Predictions of a model fitted to DFT for possibly hypothetical materials (not simulated directly)

With ML-r2SCAN+rVV10, we obtain for Fm-3m Li2S(110) on R3m InSe(0001) (remark: this method failed a lab check) a work of separation of 0.25 J/m².
With ML-r2SCAN+rVV10, we obtain for HgCdO2(100) on a ZrSi(010) substrate (remark: this method failed a lab check) a work of separation of 2.64 J/m².
Calculations on Pm-3m PaIr3(100) on I41/amd HfSiO4(101) with ML-r2SCAN+rVV10 (remark: this method failed a lab check) yield a work of separation of 2.04 J/m².
Calculations on Be(0001) on a CaTa4O11(10-12) substrate with ML-r2SCAN+rVV10 (remark: this method failed a lab check) yield a work of separation of 1.13 J/m².
Calculations on cubic TaN(100) on a Pd3B(001) substrate with ML-r2SCAN+rVV10 (remark: this method failed a lab check) yield a work of separation of 2.65 J/m².
Calculations on I41/amd ScVO4(100) on Ia-3 Lu2O3(110) with ML-r2SCAN+rVV10 (remark: this method failed a lab check) yield a work of separation of 1.28 J/m².
Calculations on Bi(0001) on a RbLaSe2(10-14) substrate with ML-r2SCAN+rVV10 (remark: this method failed a lab check) yield a work of separation of 0.33 J/m².
With ML-r2SCAN+rVV10, we obtain for VH2(110) on an InP(110) substrate (remark: this method failed a lab check) a work of separation of 1.47 J/m².